Estimated by a model fitted to DFT

Task: estimate the surrogate r²SCAN+rVV10 result for Pr2O2Te (103)/BaTe3 (100).
Answer: W_sep 0.61 J/m²